Task: estimate the ML-r²SCAN result for rhombohedral Sr$_3$PbSi$_8$ (10$\bar{1}$0) (R32).
Answer: WF 3.70 eV

Task: estimate the ML-r²SCAN result for tetragonal BaCuZnSn$_2$ (103) (I$\bar{4}$m2).
Answer: WF 3.60 eV

Q: What does ML-r²SCAN give for monoclinic Ni$_2$Nb$_3$N$_5$ (111) (C2/m)?
A: The WF is 3.98 eV.

Q: What does ML-r2SCAN+rVV10 give for rhombohedral GaSb$_2$Te$_4$ (10$\bar{1}$7) (R$\bar{3}$m)?
A: The WF is 4.61 eV.